Surrogate-model predictions

## hexagonal Er (10-10)/monoclinic NiWO4 (120) junction
estimated r2SCAN+rVV10 results
remark: this method failed a lab check: work of separation
separation work: 3.94 J/m^2

## cubic RbCaF3 (100)/tetragonal MgF2 (101) junction
estimated r2SCAN+rVV10 results
separation work: 0.99 J/m^2

## monoclinic Pd5B2 (100)/tetragonal Ta5Si3 (110) junction
estimated r2SCAN+rVV10 results
separation work: 4.21 J/m^2

## Pm-3m LuPd(110) on P-31m SrSb2O6(10-11)
estimated r2SCAN+rVV10 results
remark: this method failed a lab check: work of separation
separation work: 3.29 J/m^2

## Fd-3m HfMo2(111) on C2/m CuNbO3(110)
estimated r2SCAN+rVV10 results
remark: this method failed a lab check: work of separation
separation work: 3.13 J/m^2

## rhombohedral PdCoO2 (0001)/hexagonal InGaO3 (0001) junction
estimated r2SCAN+rVV10 results
remark: this method failed a lab check: work of separation
separation work: 1.9 J/m^2

## tetragonal Nd2O2Te (103)/rhombohedral KDyS2 (10-14) junction
estimated r2SCAN+rVV10 results
separation work: 0.99 J/m^2

## orthorhombic NiSb2 (010)/trigonal Ba5Ta4O15 (0001) junction
estimated r2SCAN+rVV10 results
remark: this method failed a lab check: work of separation
separation work: 0.4 J/m^2

## cubic NdTe (100)/cubic Pt (100) junction
estimated r2SCAN+rVV10 results
separation work: 3.1 J/m^2

## Ni (001) in contact with CaO (001) (rock salt type)
estimated r2SCAN+rVV10 results
remark: this method failed a lab check: a work of adhesion's change between two substrates
ideal work of separation (W_sep): 1.25 J/m^2

## hexagonal Pd2Si (0001)/hexagonal Ti2GaN (0001) junction
estimated r2SCAN+rVV10 results
separation work: 4.58 J/m^2

## hexagonal Os (10-11)/cubic YbIn (111) junction
estimated r2SCAN+rVV10 results
separation work: 3.45 J/m^2

## V (110) in contact with BeO (11−20) (wurtzite type)
estimated r2SCAN+rVV10 results
remark: this method failed a lab check: a work of adhesion's change between two substrates
ideal work of separation (W_sep): 1.52 J/m^2

## tetragonal Hf5Te4 (110)/rhombohedral ZnSnF6 (01-12) junction
estimated r2SCAN+rVV10 results
remark: this method failed a lab check: work of separation
separation work: 0.78 J/m^2

## Ce (111) in contact with ZrO2 (210) (polar orthorhombic hafnia structure)
estimated r2SCAN+rVV10 results
remark: this method failed a lab check: a work of adhesion's change between two substrates
ideal work of separation (W_sep): 1.82 J/m^2

## cubic HfC (100)/tetragonal V8N (100) junction
estimated r2SCAN+rVV10 results
separation work: 4.02 J/m^2